According to ML-HSE06+SOC, the InAs1−xSbx (x = 0.25)/CdSe heterojunction grown on InAs0.5P0.5(110) (remark: this method failed a lab check) has a valence-band edge of InAs0.75Sb0.25 above that of CdSe of 1.19 eV.